The ML-estimated direct energy gap of Si0.01Ge0.99 at room temperature is 1.00 eV. Hint: ZnAl0.6Ga1.4O4 has an ML-estimated direct energy gap of 5.0 electron volts.